Calculated results with some random noise added

Calculations on Zn-vacancy-assisted migration of Zn-site Mg in cubic ZnS (F-43m) (zinc-blende, -2 charge state) with approximate r2SCAN meta-GGA yield a barrier to long-range migration in three dimensions of 1.35 eV.
With approximate HSE06 hybrid DFT, we obtain for a F interstitial next to N substituting for O (F_i–N_O) in monoclinic HfO2 (remark: N_O–F_i(+3) can rearrange into a lower defect; the host may rearrange around N_O–F_i(+3); N_O–F_i(+2) can rearrange into a lower defect; the host may rearrange around N_O–F_i(+2); N_O–F_i can rearrange into a lower defect) a (+3/+2) defect level above the top of the valence band of 1 eV.
Calculations on Cd on Ga's site next to S on N's site in wurtzite GaN (P63mc) with approximate HSE06 hybrid DFT yield a binding energy E_b (energy cost of separating the pair) for Cd_Ga′ + S_N^{•} → (Cd_Ga–S_N)^{×} of 0.52 eV.
With approximate HSE06 hybrid DFT, we obtain for a H interstitial next to F substituting for O (H_i–F_O) in zircon-type HfSiO4 a binding energy E_b (energy cost of separating the pair) for neutral pair from neutral constituents of 4.57 eV.
With approximate r2SCAN meta-GGA, we obtain for Ca interstitial migration in rhombohedral LiTaO3 (R3c) (rhombohedral, +2 charge state) (remark: In r2SCAN the search met a form with two or more host atoms on other elements' sites, 3.2 eV under the path's top) a barrier to long-range migration in three dimensions of 4.88 eV.
Calculations on F on O's site next to a vacancy of Sn in rutile SnO2 (P42/mnm) with approximate HSE06 hybrid DFT (remark: the host may rearrange around F_O–v_Sn(+1); the host may rearrange around F_O–v_Sn(0); F_O–v_Sn can rearrange into a lower defect) yield a (+1/0) defect level above the top of the valence band of 1.62 eV.
With approximate HSE06 hybrid DFT, we obtain for F on O's site in Si2N2O (Cmc21) a (+1/-1) defect level above the top of the valence band of 3.57 eV.
Calculations on the Se vacancy next to O substituting for Se (VSe–OSe) in 2H-WSe2 with approximate HSE06 hybrid DFT yield a binding energy E_b (energy cost of separating the pair) for neutral pair from neutral constituents of 0.46 eV.
With approximate HSE06 hybrid DFT, we obtain for N substituting for O next to Hf substituting for La (NO–HfLa) in hexagonal La2O3 (P-3m1) a binding energy E_b (energy cost of separating the pair) for Hf_La^{•} + N_O′ → (Hf_La–N_O)^{×} of 0.46 eV.
Calculations on Co interstitial migration in monoclinic ZrO2 (P21/c) (monoclinic, +2 charge state, unpaired electrons: 1) with approximate HSE06 hybrid DFT (remark: If the spin changes on the way, to 3 unpaired electrons, the barrier in r2SCAN could be as low as 2.90 eV; If the spin changes on the way, to 3 unpaired electrons, the barrier in HSE06 could be as low as 2.59 eV) yield a barrier to migration in the [1 0 1] direction of 3.34 eV.
Calculations on the Be vacancy next to B substituting for Be (VBe–BBe) in bromellite (BeO) with approximate HSE06 hybrid DFT yield a binding energy E_b (energy cost of separating the pair) for B_Be^{•} + V_Be′ → (B_Be–V_Be)^{×} of 0.86 eV.
Calculations on a native O interstitial next to antisite Ga on the Zn sublattice (O_i–Ga_Zn) in monoclinic InGaZnO4 (P2/m) (long-range-ordered alloy) with approximate HSE06 hybrid DFT yield a binding energy E_b (energy cost of separating the pair) for neutral pair from neutral constituents of 0.49 eV.
Calculations on the As vacancy next to Si substituting for As (VAs–SiAs) in GaAs with approximate HSE06 hybrid DFT yield a (+2/0) defect level above the top of the valence band of 0.38 eV.
With approximate HSE06 hybrid DFT, we obtain for a H interstitial next to Y substituting for Zr (H_i–Y_Zr) in monoclinic ordered Hf0.5Zr0.5O2 (Pc) (long-range-ordered alloy) a binding energy E_b (energy cost of separating the pair) for Fermi energy at mid-gap of 0.03 eV.
Calculations on Sb on Si's site next to Te on Si's site in diamond cubic Si (Fd-3m) with approximate HSE06 hybrid DFT yield a binding energy E_b (energy cost of separating the pair) for Sb_Si^{•} + Te_Si^{••} → (Sb_Si–Te_Si)^{•••} of -0.99 eV.
Calculations on the Ga vacancy next to Zr substituting for Ga (VGa–ZrGa) in monoclinic Ga2O3 with approximate HSE06 hybrid DFT (remark: Zr_Ga–v_Ga can rearrange into a lower defect; v_Ga can rearrange into a lower defect) yield a binding energy E_b (energy cost of separating the pair) for neutral pair from neutral constituents of 3.12 eV.
With approximate r2SCAN meta-GGA, we obtain for vanadium migration by the interstitial mechanism in BAs (F-43m) (zinc-blende, charge 0, unpaired electrons: 1) (remark: If the spin changes on the way, to 3 unpaired electrons, the barrier in r2SCAN could be as low as 2.75 eV; If the spin changes on the way, to 3 unpaired electrons, the barrier in HSE06 could be as low as 2.60 eV) a barrier to long-range migration in three dimensions of 2.75 eV.
With approximate HSE06 hybrid DFT, we obtain for S on P's site next to a vacancy of P in zinc-blende GaP (F-43m) (remark: the host may rearrange around S_P–v_P(0); S_P–v_P can rearrange into a lower defect; v_P can rearrange into a lower defect) a binding energy E_b (energy cost of separating the pair) for S_P^{•} + V_P′ → (S_P–V_P)^{×} of 0.53 eV.
With approximate HSE06 hybrid DFT, we obtain for Mn interstitial migration in cubic BN (F-43m) (zinc-blende, +2 charge state, unpaired electrons: 1) (remark: If the spin changes on the way, to 3 unpaired electrons, the barrier in r2SCAN could be as low as 2.72 eV; If the spin changes on the way, to 3 unpaired electrons, the barrier in HSE06 could be as low as 2.59 eV) a barrier to long-range migration in three dimensions of 2.55 eV.
With approximate HSE06 hybrid DFT, we obtain for Sc-vacancy-assisted migration of Sc-site B in cubic Sc2O3 (Ia-3) (bixbyite, -3 charge state) a barrier to long-range migration in three dimensions of 2.49 eV.
Calculations on Al on Si's site next to Al on Si's site in ZrSiO4 (I41/amd) with approximate HSE06 hybrid DFT (remark: Al_Si–Al_Si(+2) can rearrange into a lower defect; the host may rearrange around Al_Si–Al_Si(+2)) yield a binding energy E_b (energy cost of separating the pair) for Al_Si^{•} + Al_Si^{•} → (Al_Si–Al_Si)^{••} of 1.22 eV.
Calculations on a native O interstitial next to Ge substituting for Si (O_i–Ge_Si) in quartz (SiO2) (P3221) with approximate HSE06 hybrid DFT yield a binding energy E_b (energy cost of separating the pair) for Ge_Si^{×} + O_i^{×} → (Ge_Si–O_i)^{×} of 0.15 eV.
With approximate HSE06 hybrid DFT, we obtain for Ti substituting for Al next to Be substituting for Al (TiAl–BeAl) in AlN a (0/-1) defect level below the bottom of the conduction band of 1.39 eV.
Calculations on Ge substituting for Si next to Be substituting for Si (GeSi–BeSi) in 4H-SiC (P63mc) with approximate HSE06 hybrid DFT yield a (0/-1) defect level above the top of the valence band of 0.03 eV.
Calculations on a native O interstitial next to Hf substituting for Al (O_i–Hf_Al) in α-Al2O3 (R-3c) with approximate HSE06 hybrid DFT yield a (+2/+1) defect level above the top of the valence band of 0.16 eV.
With approximate HSE06 hybrid DFT, we obtain for C on Si's site next to interstitial F in zinc-blende SiGe (F-43m) (an ordered alloy) (remark: C_Si–F_i(+1) can rearrange into a lower defect; C_Si–F_i(-1) can rearrange into a lower defect) a (+1/-1) defect level below the bottom of the conduction band of -0.08 eV.
With approximate HSE06 hybrid DFT, we obtain for N substituting for O next to Al substituting for Ge (NO–AlGe) in hexagonal GeO2 a binding energy E_b (energy cost of separating the pair) for Al_Ge′ + N_O^{×} → (Al_Ge–N_O)′ of -0.15 eV.
Calculations on He interstitial migration in cubic Cu2O (Pn-3m) (cuprite, neutral) with approximate r2SCAN meta-GGA yield a barrier to long-range migration in three dimensions of 0.37 eV.
With approximate r2SCAN meta-GGA, we obtain for Re migration by the vacancy mechanism in Al (Fm-3m) (fcc, on Al's site, paired with a vacancy of Al) (remark: The lowest form has the vacancy as far from the guest as the definition allows, so they may repel, and be kept together only by the definition) a barrier to long-range migration in three dimensions of 3.03 eV.
With approximate HSE06 hybrid DFT, we obtain for the In vacancy next to Si substituting for In (VIn–SiIn) in c-In2O3 (remark: the host may rearrange around Si_In–v_In(+3); the host may rearrange around Si_In–v_In(+2)) a (+3/+2) defect level below the bottom of the conduction band of 2.38 eV.
Calculations on a H interstitial next to Be substituting for Al (H_i–Be_Al) in AlAs with approximate HSE06 hybrid DFT yield a binding energy E_b (energy cost of separating the pair) for Be_Al′ + H_i^{•} → (Be_Al–H_i)^{×} of 1.08 eV.
With approximate HSE06 hybrid DFT, we obtain for a native O interstitial next to F substituting for O (O_i–F_O) in cubic Y2O3 (Ia-3) (remark: F_O–O_i(-1) has rearranged away from the named sites) a binding energy E_b (energy cost of separating the pair) for Fermi energy at mid-gap of 1.53 eV.